Values estimated by a neural network for real and hypothetical materials:

[ML-DFT-PBEsol] Ru6Se2B (space group P-62m): ρ(300 K) = 65 μΩ cm
[ML-r2SCAN+rVV10] Te₀.₄₅Ti₀.₃₇Zr₀.₁₈Ox glass (remark: a learned potential made the glass): modulus of elasticity = 71 GPa
[ML-DFT-r2SCAN] ZnZr₃O₇ (space group No. 173): estimated band gap Eg = 4.03 eV
[ML-r2SCAN+rVV10 with HSE06 band edges] Pd(111) on BeAl2O4(100) (olivine structure): electron injection barrier = 5.82 eV
[ML-DFT-r2SCAN] SmAu₂Ga₂ (space group No. 139): bulk modulus K = 107 GPa
[ML-r2SCAN+U] Rb₇Cu₆O₁₃(010) (space group No. 63), from the bulk band edges: ionization energy = 4.09 eV
[ML-r2SCAN+rVV10] Cu₂GeS₃(010) (Cc) with a Cu(100) (Fm-3m) overlayer (remark: this method failed a lab check): work of separation W_sep = 1.78 J m-2
[ML-DFT-HSE06] Rb3H12Ru2WAu3O18 (space group Cmce), As on H's site (remark: further charges may be stable): donor level (+/0) above Ev = 0.83 eV
[ML-DFT-r2SCAN] Ca₆AlSe₅(10-1) (space group No. 12): r2SCAN Ead(NH₃) = -0.88 eV
[ML-DFT-HSE06] Ho₃GaS₆ (space group No. 36): electronic dielectric constant = 5.74
[ML-DFT-r2SCAN] BaGaAu₃Se₃S (space group No. 2): shear modulus = 9.4 GPa
[ML-r2SCAN+rVV10] Ba₇SrCu₄Se₁₂ (space group No. 24): shear modulus = 22.1 GPa
[ML-DFT-r2SCAN] BaGe (space group No. 63): ρ(300 K) = 66 μΩ cm
[ML-DFT-r2SCAN] silicon scandium oxynitride glass (Si₀.₅₁Sc₀.₄₉O₁.₆₂₇N₀.₀₈₆) (remark: a learned potential made the glass): static relative permittivity = 10.1
[ML-r2SCAN and r2SCAN+rVV10] CsTmZnSe₃ (space group No. 63): electronic dielectric constant = 5.05
[ML-DFT-r2SCAN] HfO₂ covered by Tl (remark: a learned potential made the glass; this method failed a lab check): effective metal work function = 3.83 eV
[ML-r2SCAN+rVV10 on a learned potential's paths] InHf₂Te₄ (space group No. 10), tellurium vacancy diffusion, path: the easiest: migration barrier Em = 1.23 eV
[ML-r2SCAN+rVV10 with HSE06 band edges] TaN(11-20) (P-62m) on an Y₂SiO₅(10-1) (C2/c) substrate (remark: this method failed a lab check): electron injection barrier = 3.43 eV
[ML-r2SCAN+rVV10] Mg₂ZnTe₂S (space group No. 36): shear modulus = 18.1 GPa
[ML-DFT-r2SCAN] Ta2VO7 (space group Pnna), neutral O vacancy, O-rich: formation enthalpy = 4.12 eV
[ML-RPBE] Ba₂AuO₃(001) (space group No. 12): Ead of O using RPBE = 2.10 eV
[ML-DFT-r2SCAN] HfO₂ covered by largely disordered LuRu (remark: a learned potential made the glass; this method failed a lab check): effective metal work function = 3.56 eV
[ML-DFT-r2SCAN] Ge (space group I4/mmm), dilute Sn solute: solution energy relative to the elemental solute = 0.74 eV
[ML-DFT-r2SCAN] ZrSc₂Cu₃Au₂ (space group No. 129): ρ(300 K) = 27.6 μΩ cm
[ML-r2SCAN+rVV10] Pt₃Sn(111) in contact with BaO-terminated BaSnO₃(001) (remark: this method failed a lab check): work of separation W_sep = 0.87 J m-2
[ML-DFT-r2SCAN] TiMn₂Ru₃ (space group No. 123): shear modulus = 116 GPa
[ML-r2SCAN+rVV10] Pm-3m NiAl(110) on Pn-3m Ag2O(100) (remark: this method failed a lab check): work of separation W_sep = 3.18 J m-2
[ML-r2SCAN with HSE06 band edges] In₂AsP(110)–Cu₂Sb interface (remark: this method failed a lab check): electron injection barrier = -0.02 eV
[ML-DFT-r2SCAN] LaAl(BO₃)₂ (space group No. 5): r2SCAN electronic dielectric constant = 3.00
[ML-DFT-r2SCAN] TaSb₆Ga₅ (space group No. 65): intraband plasma frequency = 3.84 eV
[ML-r2SCAN with HSE06 band edges] SrBi₆O₄(PO₄)₄ (space group No. 2), lanthanum substitutional on strontium (remark: further charges may be stable): donor level (+/0) above Ev = 4.19 eV
[ML-r2SCAN+U] Na₃CrO₄ (space group No. 19) (remark: without LO-TO splitting): ω_max(Γ) = 863 1/cm